Estimated by a model fitted to DFT

* ferroelectric orthorhombic ZrO2 (100) covered by Ru (10-10): ML-r2SCAN+rVV10 (remark: this method failed a lab check: work of separation) work of separation W_sep 1.75 J/m²
* Ba2PdF6 (100) covered by BaS (100): ML-r2SCAN+rVV10 work of separation W_sep 0.92 J/m²
* Sn (100) in contact with SrF2 (110) (fluorite type): ML-r2SCAN+rVV10 (remark: this method failed a lab check: a work of adhesion's change between two substrates) work of separation W_sep 0.32 J/m²
* P63/mmc Li3P(0001) on I4/mcm TlInTe2(100): ML-r2SCAN+rVV10 work of separation W_sep 0.33 J/m²
* Bi2O3 (010) covered by Hf2S (0001): ML-r2SCAN+rVV10 (remark: this method failed a lab check: work of separation) work of separation W_sep 2.85 J/m²
* CaAgAs (10-10) covered by AlSb (110): ML-r2SCAN+rVV10 work of separation W_sep 1.13 J/m²
* Nb6C5 (021) covered by NbIr (110): ML-r2SCAN+rVV10 work of separation W_sep 4.55 J/m²
* PtTe (0001) covered by FePd (101): ML-r2SCAN+rVV10 work of separation W_sep 1.63 J/m²
* Ca4As2O (001) covered by 4H SiC (10-10): ML-r2SCAN+rVV10 work of separation W_sep 1.26 J/m²
* P63/mmc CuS(0001) on Pm-3m TaIr3(111): ML-r2SCAN+rVV10 work of separation W_sep 2.6 J/m²
* La2O2S (0001) covered by MoSi2 (110): ML-r2SCAN+rVV10 (remark: this method failed a lab check: work of separation) work of separation W_sep 1.18 J/m²
* LiI (100) covered by SiC (110) [F-43m]: ML-r2SCAN+rVV10 work of separation W_sep 0.44 J/m²
* AlAs (110) covered by Sb2Se3 (101): ML-r2SCAN+rVV10 work of separation W_sep 0.76 J/m²
* Sr3As4 (110) covered by YCuO2 (11-20): ML-r2SCAN+rVV10 work of separation W_sep 1.3 J/m²
* Os (10-10) covered by TiIr3 (100): ML-r2SCAN+rVV10 work of separation W_sep 5.86 J/m²
* P42/mnm MoO2(100) on Fd-3m YPt2(111): ML-r2SCAN+rVV10 work of separation W_sep 3.36 J/m²